Estimates, from a fitted model

# ML-estimated formation enthalpy per atom [eV per atom]; ML-estimated Knoop hardness [HV]
Ti0.91Nb0.09 intermetallic: -0.02 300
Al3Os intermetallic: -0.48 800
sodium calcium hafnium nitride Na4Ca3Hf2N6 (C2/m): -1.08 572
aluminum sulfide AlS: -1.22 250
tantalum molybdenum boride Ta0.54Mo0.46B2: -0.53 2300
SbF5: -2.26 150
BiSeCl: -0.67 80
silver iridium oxide Ag2IrO3: -0.53 380
TiIn4O8: -2.20 800
Cd2Ge3: 0.07 240
W2Na2SeO9: -1.96 330
As3CCl10: -0.56 70
potassium rhodium oxide KRh2O6: -0.84 552
EuIr intermetallic: -0.49 250
Co5Si3: -0.45 1100
titanium boride TiB12: -0.23 3300
manganese lithium cadmium telluride Mn0.828Li0.92Cd1.242Te4: -0.51 140
La4In3 intermetallic: -0.55 220
ruthenium barium sulfide Ru0.97Ba0.03S1.92: -0.72 1800
TiSn3: -0.27 220
Ti5Al4 intermetallic (P63/mcm): -0.38 635
Ti3Fe intermetallic: -0.14 533
SmLiKB3O7: -2.91 605
Ti2CeK4Te2O12: -2.46 490
AlHS2: -0.90 300
TlHO2 (R-3m): -0.85 280
ScAl5 intermetallic: -0.33 230
Ge2Ru: -0.27 744
Zr8Ni intermetallic: -0.16 350
CoBrO: -0.91 400
ZnS2F10: -1.92 140
P2F11: -2.71 130